Rough figures, taken from calculations and perturbed at random.

The value we adopt for the approximate HSE charge-state transition level (0/1+) referenced to the VBM of Mg on Hf's site next to interstitial Cu in monoclinic HfO2 (P21/c) is 1.18 eV.
The approximate r²SCAN result for the charge-state transition level (1-/0) referenced to the VBM of an interstitial vanadium atom adjacent to a substitutional Au dopant in Si is 0.0 eV.
The approximate r²SCAN data give the charge-state transition level (0/1+) referenced to the VBM for the Mg-Ag pair (Mg_Zn–Ag_Zn) in ZnO as -0.06 eV.
The approximate PBE0 number for the charge-state transition level (3-/1-) referenced to the VBM of a vacancy of Si next to interstitial H in β-Si3N4 (P63/m) (remark: the host may rearrange around v_Si–H_i(-1)) is 3.06 eV.
The charge-state transition level (3-/1-) referenced to the VBM that approximate HSE assigns to the Si-La pair (Si_Hf–La_Hf) in HfZrO4 (Pc, ordered alloy) (remark: La_Hf–Si_Hf(-1) can rearrange into a lower defect; some electrons of La_Hf–Si_Hf(-3) may be the host's own) is 5.8 eV.
For the charge-state transition level (3-/1-) referenced to the VBM of a silicon–nitrogen divacancy (v_Si–v_N) in beta-Si3N4, approximate PBE0 yields about 3.07 eV.
For the charge-state transition level (0/2+) referenced to the VBM for F on O's site next to In on Zn's site in wurtzite ZnO (P63mc), the approximate PBE0 value is about 2.58 eV.
With approximate PBE0, the charge-state transition level (1-/0) referenced to the VBM for the Nb-Al pair (Nb_Hf–Al_Hf) in baddeleyite-type HfO2 is about 4.2 eV.
Turning to the vacancy-Ge pair (v_N–Ge_Al) in AlN (remark: Ge_Al–v_N(-4) may not be converged; a lower state of Ge_Al–v_N(-3) may be missing), the approximate HSE charge-state transition level (4-/3-) referenced to the VBM amounts to 4.99 eV.
The charge-state transition level (2+/3+) referenced to the VBM for the N-Mg pair (N_O–Mg_Al) in θ-Al2O3 (remark: Mg_Al–N_O(+3) has rearranged away from the named sites; the host may rearrange around Mg_Al–N_O(+3)), according to approximate PBE0, is 0.96 eV.
Evaluating the charge-state transition level (0/1+) referenced to the VBM for the N-Mg pair (N_O–Mg_Cu) in Cu2O (Pn-3m) (remark: Mg_Cu–N_O(+1) has rearranged away from the named sites; Mg_Cu–N_O(0) has rearranged away from the named sites) with approximate HSE gives about 0.00 eV.
At the approximate r²SCAN level, the charge-state transition level (0/2+) referenced to the VBM for the Se-O pair (Se_As–O_As) in GaAs (remark: the host may rearrange around O_As–Se_As(0)) is -0.32 eV.
Modelling the C-Be pair (C_P–Be_In) in InP with approximate r²SCAN, one finds that the charge-state transition level (2-/1-) referenced to the VBM is about 0.2 eV.
Property: charge-state transition level (3-/0) referenced to the VBM; system: the vacancy-N pair (v_In–N_O) in InGaZnO4 (P2/m, ordered alloy); approximate PBE0 value: 3.45 eV.
Estimated charge-state transition level (1+/2+) referenced to the VBM for the H-La pair (H_i–La_Hf) in HfO2 (Pca2_1) (remark: the host may rearrange around La_Hf–H_i(+2)) (approximate HSE): 0.17 eV.
When the Ca-Ba pair (Ca_Hf–Ba_Hf) in m-HfO2 (remark: the host may rearrange around Ba_Hf–Ca_Hf(-2)) is treated with approximate r²SCAN, the charge-state transition level (4-/2-) referenced to the VBM is about 1.17 eV.
For the charge-state transition level (2-/1-) referenced to the VBM of a substitutional Mg dopant (Mg_C) in diamond (C), approximate HSE yields about 3.10 eV.
